Crystal & Space group & Case & Functional & Remark & Result \\
\hline
NiSi$_{2}$(111)/ML arsenene & - & - & ML-r²SCAN+rVV10 with HSE06 band edges & this method failed a lab check & n-type Schottky barrier height 0.75 eV \\
non-crystalline Mg-Sn-O (cation ratio Mg:Sn = 62:38) & - & - & ML-DFT (r2SCAN) & a learned potential made the glass & static k value 12.7 \\
non-crystalline Al$_{33.2}$Mg$_{11.1}$O$_{45.7}$N$_{10}$ & - & - & ML-r²SCAN+rVV10 & a learned potential made the glass & per-atom formation energy -2.78 eV atom⁻¹ \\
CoSi$_{2}$(110)/ML BiOI & - & - & ML-r²SCAN+rVV10 & - & unrelaxed interfacial cleavage energy 0.32 J m-2 \\
Sr2NiPaO6 & C2/m & - & ML-r²SCAN+U & - & B$_{0}$ 140 GPa \\
PdTeIBr & P-1 & - & ML-HSE06 with spin-orbit coupling & - & estimated band gap 0.70 eV \\
interface between LaPd$_{3}$ and InAlAs$_{2}$(001) & - & - & ML-r²SCAN with HSE06 band edges & this method failed a lab check & n-type Schottky barrier height 0.44 eV \\
cubic Fe$_{11}$Ge$_{5}$ & Pm$\bar{3}$m & Fe–Ge antisite pair, charge: 0 & ML-DFT (r2SCAN) & - & antisite pair formation energy (nearby sites) 0.07 eV \\
hexagonal TiRhSn & P6$_{3}$/mmc & - & ML-DFT (r2SCAN) & - & plasma energy 3.44 eV \\
orthorhombic K$_{2}$HgSCl$_{2}$ & Cmc2$_{1}$ & - & ML-r²SCAN+rVV10 & - & effective mass of holes 4.0 mₑ \\
tetragonal BaLiGdRh$_{2}$O$_{5}$ & P4mm & - & ML-DFT (r2SCAN) & - & B$_{0}$ 137 GPa \\
hexagonal Mg$_{2}$TiAl$_{3}$B$_{12}$ & P6$_{3}$/mmc & - & ML-DFT (r2SCAN) & - & electron-phonon resistivity at 300 K 10.1 μΩ·cm \\
tetragonal LaBiCu$_{2}$O$_{2}$Se$_{2}$ & P4mm & interstitial H atom ($\mathrm{H_{i}}$) & ML-hybrid DFT (HSE06) & further charges may be stable & donor level (+1/0) above E$_{v}$ 1.01 eV \\
trigonal Gd$_{2}$O$_{2}$(CN$_{2}$) & P$\bar{3}$m1 & - & ML-DFT (r2SCAN) & - & effective mass of holes 3.5 mₑ \\
interface between PdCu$_{3}$ and AlGaSb$_{2}$(110) & - & - & ML-r²SCAN with HSE06 band edges & this method failed a lab check & n-type Schottky barrier height 0.44 eV \\
interface between TaB and CdSe(0001) & - & - & ML-DFT (r2SCAN) & - & interfacial energy 1.58 J m-2 \\
non-crystalline IGZO (Zn:In:Ga = 55:34:11) & - & - & ML-r²SCAN+rVV10 & a learned potential made the glass & volumetric mass density 6.06 g/cm^3 \\
Al$_{3}$Sc(111)/rutile-type TiO$_{2}$(100) interface & - & - & ML-r²SCAN+rVV10 & this method failed a lab check & separation work 1.33 J m-2 \\
tetragonal FeS$_{2}$ & P4$_{2}$/mnm & (110)-oriented surface & ML-DFT (r2SCAN) & - & ionization energy 5.22 eV \\
BiCuMo2O8 & P321 & Mo vacancy, in the growth that favours it most & ML-r²SCAN with HSE06 band edges & further charges may be stable & defect formation energy E^f for a mid-gap Fermi level 1.81 eV \\
Ca2Ga2O5 & P-3 & - & ML-hybrid DFT (HSE06) & - & estimated band gap 4.32 eV \\
orthorhombic Cs$_{2}$Cr$_{5}$Si$_{2}$O$_{20}$ & Pmn2$_{1}$ & - & ML-DFT (r2SCAN) & - & static ε$_{r}$ 6.6 \\
rhombohedral C$_{12}$OCl$_{10}$ & R$\bar{3}$m & - & ML-hybrid DFT (HSE06) & - & estimated band gap 3.52 eV \\
In3GaB2N6 & Imm2 & - & ML-DFT (r2SCAN) & without LO-TO splitting & top zone-centre optical mode 1204 cm⁻¹ \\
non-crystalline Si-Sr-Mg-O (cation ratio Si:Sr:Mg = 68:25:7) & - & - & ML-DFT (r2SCAN) & a learned potential made the glass & static k value 6.82 \\
Au(111)/ZrSi$_{2}$(111) interface & - & - & ML-r²SCAN+rVV10 & this method failed a lab check & separation work 2.21 J m-2 \\
orthorhombic Cs$_{2}$SrNb$_{2}$Te$_{2}$O$_{14}$ & Ima2 & - & ML-hybrid DFT (HSE06) & - & high-frequency dielectric constant ε$_{∞}$ 3.70 \\
cubic CeHfTi$_{5}$C$_{6}$ & Fm$\bar{3}$ & - & ML-r²SCAN, quasi-harmonic to first order & - & α$_{V}$/3 at 300 K (r2SCAN) 6.1 10⁻⁶/K \\
non-crystalline Se-Si (23 at.% Si, balance Se) & - & - & an ML model of a learned potential & - & volumetric mass density 3.35 g/cm^3 \\
trigonal MgPtGaF$_{6}$ & P$\bar{3}$1c & - & ML-r²SCAN+U & - & conduction-band effective mass 6.0 mₑ \\
tetragonal Cs$_{2}$HgS$_{2}$ & I4/mmm & (101)-oriented surface & ML-r²SCAN+rVV10 & - & ionization energy 3.80 eV \\
hexagonal AgCoO$_{2}$(10$\bar{1}$0)/trigonal MgCl$_{2}$(0001) & - & - & ML-r²SCAN+rVV10 with HSE06 band edges & - & VBM of the film relative to the substrate 2.63 eV \\